Output of a DFT surrogate for materials that may not exist (not simulated directly)

amorphous In53Zn26Sc16Sn5 oxide was studied in ML-r2SCAN+rVV10 (remark: a learned potential made the glass), where its elastic modulus equals 110 GPa.